| crystal | space group | case | functional | result |
|---|---|---|---|---|
| Ra6SnNb4O18 | P-3m1 | - | ML-DFT-r2SCAN | estimated minimum direct band gap with spin-orbit coupling 3.75 eV |
| Li3TmFeBiP11 | F-43m | - | ML-DFT-r2SCAN | birefringence 0.016 |
| Ba3H2Si2O6 | Pmn21 | - | ML-r²SCAN+rVV10 shifted to the HSE06 gap | refractive index extrapolated to infinite wavelength 1.74 |
| CoAl2Ir3S8 | R3m | - | ML-DFT-r2SCAN | energy of the next same-spin conduction band above the lowest conduction band 0.07 eV |
| GaNiCo | Imma | - | ML-DFT-r2SCAN | cohesive energy per atom 4.22 eV/atom |
| RhSn | Cmcm | neutral missing Sn atom (v_Sn), Sn-rich | ML-DFT-r2SCAN | formation energy before relaxation 3.20 eV |
| AlSeO2Cl3 | P-1 | - | ML-r²SCAN with spin–orbit coupling | SOC-induced spin-splitting parameter α (conduction band) 0.0000 eV Å |
| CaCo(TeO3)2 | R-3 | - | ML-r²SCAN+U | electron effective mass in the ab plane 1.69 mₑ |
| Sc5Rh6In | Immm | - | ML-DFT-r2SCAN | absorptive part ε2 of the complex permittivity for 633 nm light 11.7 |
| TaTe20Pd3PtRh3 | P4mm | - | ML-DFT-r2SCAN | second-order elastic constant C66 33.4 GPa |
| Ti8Zn3 | C2/m | - | ML-DFT-r2SCAN | cohesive energy per atom 3.91 eV/atom |
| Lu4AuN4Br3 | Amm2 | - | ML-r²SCAN with spin–orbit coupling | spin splitting of the conduction band 2.0 meV |
| Y3Mg3Pt2Al | P-62m | - | ML-DFT-r2SCAN | bare intraband plasma frequency ħω_p 3.74 eV |
| CdInSbSe | R3m | - | ML-r²SCAN+rVV10 | electron density-of-states effective mass 0.063 mₑ |
| TiNBr | Pmmn | at 300 K | ML-r²SCAN+rVV10 | lattice thermal diffusivity 5.5 mm²/s |
| CsNiBr3 | P63/mmc | - | ML-r²SCAN+U+rVV10 | energy of the next same-spin conduction band above the lowest conduction band 0.00 eV |
| CoAl2Se4 | P-42m | - | ML-DFT-r2SCAN | mdh* 4.0 mₑ |
| ScCu4In | F-43m | - | ML-DFT-r2SCAN | average sound velocity 3.23 km/s |
| TiMnAl7Mo6Ru5 | I4/mmm | - | ML-DFT-r2SCAN | Im ε_inter at ħω = 0.75 eV 42.5 |
| Ba2Mg3Si5N10 | P1 | at 300 K | ML-DFT-r2SCAN | median free path of the heat carriers 117 nm |
| Ag2Cu6Au | R-3m | - | ML-DFT-r2SCAN | CIELAB lightness 86.2 |
| BaIrTeO6 | P312 | (0001) surface, from the bulk band edges | ML-DFT-r2SCAN | electron affinity 2.57 eV |
| Na2CaCd2O4 | C2/m | - | ML-r²SCAN shifted to the HSE06 gap | ideal PCE at 0.5 μm absorber thickness (direct transitions only) 10.0 % |
| Pd2AgZn6 | C2/m | - | ML-DFT-r2SCAN | second-order elastic constant C66 63.6 GPa |